Output of a DFT surrogate for known or invented materials (not first-principles results):

Within ML-HSE06, KLiPO3F·H2O (P2_1/c) is found to have an optical permittivity ε_opt of 2.10.
GaInGeH6 (P3m1) was studied in ML-HSE06, where its estimated bandgap equals 2.50 eV.
Within ML-r2SCAN+rVV10 with HSE06 band edges, P2_12_12_1 GeF2 (101) on Pmc2_1 AlInN2 (110) [wurtzite (10-10)] is found to have a valence band lineup (film measured from the substrate) of -0.40 eV.
Within ML-r2SCAN+rVV10 with HSE06 band edges, P2/c ZnWO4 (010) on P-3m1 ZrS2 (0001) is found to have a valence band lineup (film measured from the substrate) of -1.01 eV.
MgMnGa2O6 (R3) was studied in ML-r2SCAN+U and HSE06, where its optical permittivity ε_opt equals 4.56.
In0.25Al0.0625Ga0.6875As/GaAs0.4375Sb0.5625 on In0.125Al0.875As(001) was studied in ML-HSE06 + spin-orbit coupling (remark: this method failed a lab check), where its valence band lineup (first layer measured from the second layer) equals -0.64 eV.
The (010) surface of GaSF (Pnnm) was studied in ML-r2SCAN+rVV10, where its E_vac − E_VBM equals 8.10 eV.
Within ML-r2SCAN+rVV10 with HSE06 band edges, a Mg_{Ga} center in ordered Ga0.5Al0.5Sb (P-4m2) (remark: further charges may be stable) is found to have an acceptor level (0/1-) above Ev of 0.01 eV.
Within ML-r²SCAN, Mo5Si3 (P4/mmm) is found to have a G-modulus of 135 GPa.
Ga10Y3B5O27 (R-3) was studied in ML-r²SCAN, where its static εr equals 16.4.
Within ML-r2SCAN+rVV10, the (100) surface of Cs2CdCl4 (Cmmm) is found to have an E_vac − E_VBM of 6.23 eV.
Within ML-r2SCAN with hybrid band edges, an a-Tm2O3/4H-SiC gate stack (remark: a learned potential made the glass; this method failed a lab check; 4f levels left out) is found to have a conduction band lineup (insulator measured from the semiconductor) of -0.08 eV.
Within ML-r²SCAN, the (11-20) surface of ZnS (P6_3mc) is found to have an E_vac − E_VBM of 6.35 eV.
Zr in Mo at 600 K was studied in ML-r²SCAN, where its free energy change per solute atom on segregation from the bulk to grain boundaries equals -0.62 eV.
Hg3NiHf4 (I4/mmm) was studied in ML-r²SCAN, where its estimated bandgap equals 0.00 eV.
The (10-1) surface of OsCuCl6 (C2/m) (from the bulk band edges) was studied in ML-HSE06, where its E_vac − E_VBM equals 7.53 eV.